Formula  Symmetry  System  Functional  Result
C30F30Dy2N2O16  P-1  -  ML-r²SCAN+rVV10  hydrostatic bulk modulus 12 GPa
AlIr12Li3  P4/mmm  -  ML-r2SCAN  formation energy with spin-orbit coupling -0.12 eV/atom
R3m BaTiO3(11-20) on P-4m2 InGaSb2(001) [zincblende (100)]  -  -  ML-r²SCAN+rVV10  interface dipole -0.88 eV
BiNi2SbO6  C2221  -  ML-r²SCAN+U  isochoric specific heat at 298 K 0.362 J/(g K)
Ca3Pt2K  R-3m  -  ML-r²SCAN+rVV10  net magnetic moment 0.000 μB per atom
AsPoBr  C2/m  -  ML-r²SCAN+rVV10  formation energy with spin-orbit coupling -0.23 eV/atom
Pd6InSi2  C2/m  -  ML-r2SCAN  elastic constant (C11) 207 GPa
Ga4Hf3O12  P-1  -  ML-r2SCAN  strongest infrared line 411 cm-1
Pt3La2Ge2  C2/m  -  ML-r2SCAN  width of hyperbolic range 0.000 eV
Y4NiTe7  Cm  -  ML-HSE06  predicted least direct gap 0.82 eV
GeSn (Sn content 6.25%)/SiGe (Ge content 21.875%) heterostructure on a (001) InP substrate  -  -  ML-HSE06 + SOC  predicted first layer's gap 0.270 eV
Sc5Mg6N9  R-3m  neutral vacancy on the N sublattice (V_N)  ML-LDA  change of the net moment by a vacancy -0.004 μB